Estimated by a model fitted to DFT

orthorhombic Si2N2O, K_Si-P_N pair | ML-predicted HSE06 | binding energy at E_F = the conduction band's bottom: -0.27 eV
diamond-cubic Ge (space group Fd-3m), V_Ge-N_i complex | surrogate HSE06 | binding energy of the pair in charge state -1: 2.28 eV
silicon, single Mn interstitial paired with substitutional P on the Si site at nearest-neighbour distance | surrogate HSE06 (remark: shallow levels aren't counted) | ε(+2/+1) − E_V: 0.54 eV
zinc-blende SiGe, C on Si's site next to interstitial Mn, an ordered alloy | ML-predicted HSE06 (remark: shallow levels aren't counted) | location of ε(+1/0) above the valence band edge: 0.76 eV
3C-SiC, complex of interstitial F and a F_i interstitial | ML-estimated HSE06 | binding energy (positive if they attract) (between neutral defects): 3.39 eV
low quartz (SiO2), nearest-neighbour pair of one Hf atom in place of a host Si atom and a single Li atom replacing Si | ML-HSE06 | neutral binding energy: 1.72 eV
β-Ga2O3, Ba on Ga's site next to interstitial C | ML-HSE06 (remark: shallow levels aren't counted) | energy of the +2/+1 transition above the valence band top: 0.58 eV
h-BN (space group P63/mmc), indium on the boron site paired with a Fe_i interstitial | ML-estimated HSE06 | pair binding energy (In_B(0) + Fe_i(0) → In_B–Fe_i(0)): 1.37 eV
HfZrO4 (space group Pc), single Fe atom replacing Hf with a single Si atom replacing O as its nearest neighbour, an ordered alloy | ML-estimated HSE06 | fixed-charge binding energy for Fe_Hf(-1) + Si_O(+2) → Fe_Hf–Si_O(+1): 2.48 eV
m-HfO2, Ba on Hf's site next to interstitial Ni | ML-predicted HSE06 | binding energy for E_F pinned at mid-gap: 0.92 eV
monoclinic ZrO2, nearest-neighbor pair of interstitial sodium and iron in place of one zirconium atom | ML-estimated HSE06 | binding energy of the +3 complex: 0.01 eV
zircon, ZrSiO4, complex of Ni substituting for Si and Sn on the Zr site | ML-predicted HSE06 (remark: shallow levels aren't counted) | -1/-2 ionization level above the VBM: 2.85 eV